Within ML-r²SCAN+U+rVV10 shifted to the HSE06 gap, KRbCaCoCl6 (P-1) is found to have a refractive index at a wavelength of 589 nm of 1.67.
Sb on S's site in Sc2S3 (Fddd) was studied in ML-r²SCAN, against HSE06's band edges, where its depth ΔE of the deepest defect level from the closer of E$_{c}$ and E$_{v}$ equals 0.84 eV.